{"formula": "rhombohedral Cs₃CuSe₂", "sg": "No. 167", "xc": "ML-r2SCAN+rVV10 shifted to the HSE06 gap", "optical absorption edge at 1 μm⁻¹ (direct transitions only) [eV]": 3.40}
{"formula": "AgHfSeO6", "sg": "C2/c", "xc": "ML-r2SCAN shifted to the HSE06 gap", "optical absorption edge at 1 μm⁻¹ (direct transitions only) [eV]": 2.06}
{"formula": "CsRb4Ge3RhCl17", "sg": "I4/mcm", "xc": "ML-r2SCAN+rVV10 shifted to the HSE06 gap", "optical absorption edge at 1 μm⁻¹ (direct transitions only) [eV]": 1.90}
{"formula": "monoclinic W(NdO₃)₂", "sg": "No. 12", "xc": "ML-r2SCAN+rVV10 shifted to the HSE06 gap", "optical absorption edge at 1 μm⁻¹ (direct transitions only) [eV]": 4.63}
{"formula": "trigonal Li₂BaS₂", "sg": "No. 164", "xc": "ML-r2SCAN shifted to the HSE06 gap", "optical absorption edge at 1 μm⁻¹ (direct transitions only) [eV]": 4.09}
{"formula": "α-LiSiON", "xc": "ML-r2SCAN+rVV10 shifted to the HSE06 gap", "optical absorption edge at 1 μm⁻¹ (direct transitions only) [eV]": 7.32}
{"formula": "Ge18H18Bi2Br6S4", "sg": "P-1", "xc": "ML-r2SCAN+rVV10 shifted to the HSE06 gap", "optical absorption edge at 1 μm⁻¹ (direct transitions only) [eV]": 2.07}
{"formula": "orthorhombic NaNpO₄", "sg": "No. 65", "xc": "ML-r2SCAN shifted to the HSE06 gap+SOC", "optical absorption edge at 1 μm⁻¹ (direct transitions only) [eV]": 2.60}
{"formula": "monoclinic ZrPb₂F₈", "sg": "No. 12", "xc": "ML-r2SCAN+rVV10 shifted to the HSE06 gap", "optical absorption edge at 1 μm⁻¹ (direct transitions only) [eV]": 6.33}
{"formula": "rhombohedral Th₃PuSe₈", "sg": "No. 166", "xc": "ML-r2SCAN shifted to the HSE06 gap", "optical absorption edge at 1 μm⁻¹ (direct transitions only) [eV]": 1.60}
{"formula": "LiY2AgTe4", "sg": "P2/m", "xc": "ML-r2SCAN+rVV10 shifted to the HSE06 gap", "optical absorption edge at 1 μm⁻¹ (direct transitions only) [eV]": 2.24}
{"formula": "Na2Si2Ge2O9", "sg": "I-4m2", "xc": "ML-r2SCAN+rVV10 shifted to the HSE06 gap", "optical absorption edge at 1 μm⁻¹ (direct transitions only) [eV]": 6.31}